Estimates for ideal, clean interfaces

formula	functional	remark	work of separation [J/m²]
monoclinic TaSb2(10-1) on hexagonal Mg(0001)	ML-r2SCAN+rVV10	-	1.06
C15 YNi2(100) on bcc W(110)	ML-r2SCAN+rVV10	-	4.16
orthorhombic FeAl3Si2(100) on tetragonal CrO2(110)	ML-r2SCAN+rVV10	-	2.29
orthorhombic HfSi(210) on hexagonal YGa2(10-11)	ML-r2SCAN+rVV10	-	2.13
orthorhombic Pd7Se4(010) on cubic FeNi3(100)	ML-r2SCAN+rVV10	-	2.95
hexagonal TiB2(10-11) on α-Ga(111)	ML-r2SCAN+rVV10	-	2.58
monoclinic TaSb2(10-1) on cubic HfW2(111)	ML-r2SCAN+rVV10	-	3.01
Sb(0001) in contact with BiOCl(001)	ML-r2SCAN+rVV10	this method failed a lab check: a work of adhesion's change between two substrates	0.26
I4/mmm NbGa3(101) on Fm-3m Th(111)	ML-r2SCAN+rVV10	-	2.97
I4/m Ga2Te5(100) on I41/a SrZnF4(112)	ML-r2SCAN+rVV10	-	0.36
cubic HfRu(100) on delafossite PtCoO2(0001)	ML-r2SCAN+rVV10	-	7.06
C2/m TaTe2(20-1) on P-3m1 PtSe2(0001)	ML-r2SCAN+rVV10	-	0.38